ML estimates (not simulated directly):

We ran ML-r2SCAN meta-GGA on a single titanium impurity atom in Zr (space group #194) and found that its solution energy referenced to the solute's elemental chemical potential is 0.26 eV.
When the Ga1 In24 Ir2 Y6(11-28) surface (space group #187) is calculated with an ML model of the study of adsorption in HSE06+D4 (starting from r2SCAN's structures), the energy of adsorption of nitrogen from D4-corrected HSE06 is -0.63 eV.
We ran ML-r2SCAN meta-GGA on amorphous S94Y6 oxynitride with 29% N (remark: a learned potential made the glass) and found that its form. energy is -1.63 eV per atom.
When an interstitial H atom in In2 Mg2 Se5 (space group #164) is calculated with ML-r2SCAN with HSE06 band edges (remark: further charges may be stable), the trap level Et − Ev (+/0) is 1.38 eV.